These calculated values have been blurred a little, so none is exact

{"formula": "wurtzite aluminum nitride", "case": "S–vacancy defect pair (S_N–Va_N)", "xc": "approximate HSE06", "(+1/0) defect level above the top of the valence band [eV]": 3.92}
{"formula": "zircon-type hafnium orthosilicate", "case": "P–H defect pair (P_Si–H_i)", "xc": "approximate HSE06", "remark": "some electrons of P_Si–H_i(-4) may be the host's own; the host may rearrange around P_Si–H_i(-6); some electrons of P_Si–H_i(-6) may be the host's own; P_Si–H_i(-6) may not be converged", "(−4/−6) defect level above the top of the valence band [eV]": 6.53}
{"formula": "theta-aluminium oxide", "sg": "C2/m", "case": "F–N defect pair (F_O–N_O)", "xc": "approximate HSE06", "binding energy E_b (neutral defects, positive means attraction) [eV]": 4.4}
{"formula": "cubic calcium fluoride", "case": "Na–vacancy defect pair (Na_Ca–Va_F)", "xc": "approximate HSE06", "binding energy E_b (Na_Ca′ + Va_F^• ⇌ (Na_Ca–Va_F)^×, positive means attraction) [eV]": 0.58}